Machine-learning estimates, not calculations

ML-predicted r2SCAN+rVV10 gives Fd-3m ZnAl2S4(110) on P21/c As2S3(010) an interface separation energy of 0.26 J m-2. ML-predicted r2SCAN+rVV10 gives As2Te3(201) with a hexagonal Si3N4(11-20) overlayer an interface separation energy of 0.95 J m-2. ML-predicted r2SCAN+rVV10 predicts that BaCu2S2(101) with a CdAs2(100) overlayer has an interface separation energy of 0.77 J m-2. ML-predicted r2SCAN+rVV10 predicts that Pa-3 RuS2(100) on F-43m AlAs(110) has an interface separation energy of 1.17 J m-2.